Estimated by a model fitted to DFT

[estimated r2SCAN+rVV10] interface between Rh (001) and MgSiN2 (100) (remark: this method failed its lab check): work of separation = 2.89 J/m²
[estimated r2SCAN+rVV10] rhombohedral Ga2O3 (0001) grown on cubic GeTe (111): work of separation = 0.74 J/m²
[estimated r2SCAN+rVV10] AcH2 (111) grown on Hf2Ge (112): work of separation = 1.89 J/m²
[estimated r2SCAN+rVV10] interface between Pb (111) and β-silicon nitride-structured Si3N4 (0001) (remark: this method failed its lab check): work of separation = 0.7 J/m²